Calculated results with some random noise added

According to approximate HSE06 hybrid DFT, La on Hf's site next to interstitial H in monoclinic HfO2 (P21/c) has an E$_{bind}$ (positive if bound) for E$_F$ at the CBM of 0.03 eV. According to approximate HSE06 hybrid DFT, a scandium–phosphorus defect pair (Sc$_\text{Ga}$–P$_\text{N}$) in GaN (gallium nitride) (remark: P_N–Sc_Ga(+6) can rearrange into a lower defect; P_N–Sc_Ga(+6) may not be converged) has an E$_{bind}$ (positive if bound) for P$_\text{N}^{•}$ + Sc$_\text{Ga}^{×}$ + 5 h⁺ ⇌ (P$_\text{N}$–Sc$_\text{Ga}$)$^{••••••}$ of 0.29 eV. According to approximate HSE06 hybrid DFT, Al on Hf's site next to Ti on Hf's site in HfZrO4 (Pc) (an ordered alloy) (remark: Al_Hf–Ti_Hf can rearrange into a lower defect) has an E$_{bind}$ (positive if bound) for E$_F$ at midgap of 0.1 eV. At the approximate HSE06 hybrid DFT level, a nitrogen–calcium defect pair (N$_\text{O}$–Ca$_\text{La}$) in rhombohedral lanthanum aluminate (remark: the host may rearrange around Ca_La–N_O(0)) shows an E$_{bind}$ (positive if bound) for neutral defects of 1.93 eV.